ML estimates for real and hypothetical materials (not simulated directly)

[ML-r2SCAN+rVV10] Cu(111) on YTaO4(010) (M′-fergusonite structure) (remark: this method failed a lab check): reversible work per unit area to separate the interface into two free surfaces = 0.63 J/m^2
[ML-r2SCAN+rVV10] Cr(110) on CaWO4(112) (scheelite structure) (remark: this method failed a lab check): reversible work per unit area to separate the interface into two free surfaces = 1.35 J/m^2
[ML-r2SCAN+rVV10] Ti-terminated 211 MAX-structured Ti₂SC(0001)–Ca(001) interface (remark: this method failed a lab check): reversible work per unit area to separate the interface into two free surfaces = 2.02 J/m^2
[ML-r2SCAN+rVV10] Bi(0001) on Sr-ended SrHfO3(101) (orthorhombic perovskite structure) (remark: this method failed a lab check): reversible work per unit area to separate the interface into two free surfaces = 0.38 J/m^2
[ML-r2SCAN+rVV10] Al(001) on ZnO(11−20) (wurtzite structure) (remark: this method failed a lab check): reversible work per unit area to separate the interface into two free surfaces = 1.70 J/m^2
[ML-r2SCAN+rVV10] Sr-terminated orthorhombic perovskite-structured SrHfO₃(101)–La(111) interface (remark: this method failed a lab check): reversible work per unit area to separate the interface into two free surfaces = 1.25 J/m^2
[ML-r2SCAN+rVV10] rutile-structured OsO₂(110)–Rh(111) interface (remark: this method failed a lab check): reversible work per unit area to separate the interface into two free surfaces = 2.38 J/m^2
[ML-r2SCAN+rVV10] Mo-terminated CuAl2-structured Mo₂B(001)–Al₃Sc(111) interface (remark: this method failed a lab check): reversible work per unit area to separate the interface into two free surfaces = 4.00 J/m^2
[ML-r2SCAN+rVV10] Mo-terminated CuAl2-structured Mo₂B(001)–Pt(111) interface (remark: this method failed a lab check): reversible work per unit area to separate the interface into two free surfaces = 5.67 J/m^2
[ML-r2SCAN+rVV10] Fe2P-structured Pd₂Si(101̄1)–Ir(001) interface (remark: this method failed a lab check): reversible work per unit area to separate the interface into two free surfaces = 3.88 J/m^2
[ML-r2SCAN+rVV10] Mo-terminated A15-structured Mo₃Si(001)–Pd(001) interface (remark: this method failed a lab check): reversible work per unit area to separate the interface into two free surfaces = 4.51 J/m^2
[ML-r2SCAN+rVV10] In₂O₃(011̄2) (corundum type)–Ga(010) interface (remark: this method failed a lab check): reversible work per unit area to separate the interface into two free surfaces = 1.65 J/m^2
[ML-r2SCAN+rVV10] orthorhombic perovskite-structured CaZrO₃(001)–CuZn(110) interface (remark: this method failed a lab check): reversible work per unit area to separate the interface into two free surfaces = 1.04 J/m^2
[ML-r2SCAN+rVV10] orthorhombic perovskite-structured LaInO₃(100)–Al(001) interface (remark: this method failed a lab check): reversible work per unit area to separate the interface into two free surfaces = 1.93 J/m^2
[ML-r2SCAN+rVV10] Ti-terminated 211 MAX-structured Ti₂SC(0001)–Ir(001) interface (remark: this method failed a lab check): reversible work per unit area to separate the interface into two free surfaces = 6.31 J/m^2
[ML-r2SCAN+rVV10] MnP-structured NiSi(210)–Pb(111) interface (remark: this method failed a lab check): reversible work per unit area to separate the interface into two free surfaces = 1.52 J/m^2